These calculated values have been blurred a little, so none is exact

B on Ga's site next to a vacancy of Ga in hexagonal GaN was studied in approximate HSE06 (remark: B_Ga–v_Ga can rearrange into a lower defect), where its neutral complex dissociation energy equals 0.21 eV. The nearest-neighbour pair of Hf on the Al sublattice and a single Zn atom replacing Al in wurtzite AlN [P63mc] was studied in approximate HSE06, where its energy released by the reaction Hf_Al(+1) + Zn_Al(-1) → Hf_Al–Zn_Al(0) equals 0.62 eV. Within approximate HSE06, a H atom at an interstitial site beside a missing Zr atom in monoclinic ZrO2 (remark: v_Zr can rearrange into a lower defect) is found to have a binding energy evaluated at mid-gap of 2.33 eV. The nearest-neighbour pair of one La atom in place of a host Al atom and the Mg_Al substitutional defect in α-Al2O3 was studied in approximate HSE06, where its pair binding energy for a Fermi level at mid-gap equals 0.29 eV. Within approximate HSE06, a nearest-neighbor pair of tungsten in place of one hafnium atom and a scandium atom occupying a hafnium site in HfZrO4 [Pc] (an ordered alloy) (remark: some electrons of Sc_Hf–W_Hf(-5) may be the host's own; some electrons of W_Hf(-4) may be the host's own) is found to have an energy released by the reaction Sc_Hf(-1) + W_Hf(-4) → Sc_Hf–W_Hf(-5) of -0.59 eV. Within approximate HSE06, Be on Si's site next to Mg on Si's site in 4H-SiC is found to have a fixed-charge binding energy (q = -2) of 0.53 eV. Within approximate HSE06, a nearest-neighbor pair of hafnium substituting for indium and carbon at an oxygen site in bixbyite In2O3 [Ia-3] (remark: C_O–Hf_In(+7) may not be converged; C_O(+6) may not be converged) is found to have a pair binding energy (C_O(+6) + Hf_In(+1) → C_O–Hf_In(+7)) of -2.6 eV. Within approximate HSE06, a complex of a single O vacancy and the Ti-on-Hf substitution at nearest-neighbour separation in HfO2 [Pca21] is found to have a binding energy (positive if they attract) (Ti_Hf(-1) + v_O(+2) → Ti_Hf–v_O(+1)) of 1.03 eV.